Rough figures, taken from calculations and perturbed at random.

Modelling Mg on Hf's site next to Sc on Hf's site in HfO2 (Pca21) (remark: the host may rearrange around Mg_Hf(0)) with approximate HSE06, one finds that the E$_{bind}$ (neutral defects, energy cost of separating the pair) is about 1.0 eV.
Approximate HSE06 | the Re-F pair (Re$_{\mathrm{Mo}}$–F$_{\mathrm{S}}$) in molybdenite (MoS$_{2}$) (P6$_{3}$/mmc, No. 194) (remark: the donor level of Re_Mo is probably too deep) | E$_{bind}$ (neutral defects, energy cost of separating the pair) | about 0.59 eV
The E$_{bind}$ (neutral defects, energy cost of separating the pair) obtained with approximate HSE06 for the Sn-Al pair (Sn$_{\mathrm{In}}$–Al$_{\mathrm{Zn}}$) in InGaZnO$_{4}$ (P2/m, No. 10, alloy in an ordered configuration) is -0.22 eV.
When the H-vacancy pair (H$_{\mathrm{i}}$–Vac$_{\mathrm{As}}$) in zinc-blende BAs (remark: v_As–H_i(0) can rearrange into a lower defect; v_As–H_i can rearrange into a lower defect; v_As(0) can rearrange into a lower defect) is treated with approximate HSE06, the E$_{bind}$ (neutral defects, energy cost of separating the pair) is 3.7 eV.
In this work, the E$_{bind}$ (neutral defects, energy cost of separating the pair) for F on O's site next to Sr on Hf's site in HfO2 (Pca21) at the approximate HSE06 level is about 4.7 eV.
